According to ML-r2SCAN meta-GGA, Rb3TeHWO8 (P-3) has an ε∞ of 2.9. According to ML-r2SCAN meta-GGA, AgLiIn2S4 (I4/mmm) has an ε∞ of 9. At the ML-r2SCAN and r2SCAN+rVV10 level, CaF2·6H2O (#150) shows an ε∞ of 2.1. According to ML-HSE06 hybrid DFT, RbSrPdH3 (#194) has an ε∞ of 4.2. According to ML-r2SCAN meta-GGA, NaMgSc2CuSe5 (#2) has an ε∞ of 7.7. At the ML-r2SCAN meta-GGA level, LiBe3Sn2SbP4 (P3221) shows a high-frequency dielectric constant ε∞ (r2SCAN) of 13. According to ML-r2SCAN meta-GGA, RbZn(HSeO3)2Cl (P2/c) has an ε∞ of 2.8. At the ML-r2SCAN and r2SCAN+rVV10 level, ordered Mg0.5Cd0.5Se (#6) shows an ε∞ of 5.1. According to ML-HSE06 hybrid DFT, MnSnS4 (#14) has an ε∞ of 10. At the ML-r2SCAN meta-GGA level, Ac3SiAsSe5 (Cc) shows a high-frequency dielectric constant ε∞ (r2SCAN) of 7.4. At the ML-r2SCAN meta-GGA level, C2H7B7P2ICl (P21/c) shows a high-frequency dielectric constant ε∞ (r2SCAN) of 3.3. According to ML-r2SCAN meta-GGA, Sr2Gd3YS6O2 (#25) has an ε∞ of 5.3. According to ML-HSE06 hybrid DFT, Tl2TeO4 (#5) has an ε∞ of 4.4. At the ML-r2SCAN meta-GGA level, Hf2C2N3ClO2 (#2) shows a high-frequency dielectric constant ε∞ (r2SCAN) of 4.1. At the ML-r2SCAN+U and HSE06 level, Ta3V(PO4)6 (P1) shows an ε∞ of 2.9. At the ML-r2SCAN0 level, Sr5Ag2O8 (#4) shows an ε∞ of 4.0. According to ML-r2SCAN meta-GGA, As4P2O15 (#31) has a high-frequency dielectric constant ε∞ (r2SCAN) of 3.1. According to ML-r2SCAN meta-GGA, LiBaGaH6 (#163) has a high-frequency dielectric constant ε∞ (r2SCAN) of 3.8. At the ML-HSE06 hybrid DFT level, BaFeSr2F8 (#164) shows an ε∞ of 2.2. According to ML-HSE06 hybrid DFT, Sn2SiO4 (#5) has an ε∞ of 4.4. According to ML-r2SCAN meta-GGA, ZnSiAsP (#9) has a high-frequency dielectric constant ε∞ (r2SCAN) of 10. According to ML-r2SCAN meta-GGA, MgZnZrO4 (#74) has a high-frequency dielectric constant ε∞ (r2SCAN) of 3.9. According to ML-r2SCANh, KHC4O4Cl2 (C2) has an ε∞ of 2.6. At the ML-r2SCAN+rVV10 and HSE06 level, Cu3(TeO3)2F2 (#12) shows an ε∞ of 3.8. According to ML-HSE06 hybrid DFT, LiGaH2 (#62) has an ε∞ of 6.7. According to ML-r2SCAN and r2SCAN+rVV10, Sr4SnSe5 (#79) has an ε∞ of 6.0. According to ML-HSE06 hybrid DFT, GdLu7Ge2O16 (#174) has an ε∞ of 3.7. According to ML-r2SCAN meta-GGA, Ca2SbO2(AsO4) (#63) has an ε∞ of 3.4. According to ML-HSE06 hybrid DFT, BaAu2(TeO4)4 (#70) has an ε∞ of 3.7. At the ML-HSE06 hybrid DFT level, SrHfTeO6 (P-31c) shows an ε∞ of 3.2. At the ML-r2SCAN meta-GGA level, Ca4PBr5 (C2/m) shows a high-frequency dielectric constant ε∞ (r2SCAN) of 3.7. According to ML-r2SCAN meta-GGA, K2Cd3H8 (#100) has a high-frequency dielectric constant ε∞ (r2SCAN) of 3.8.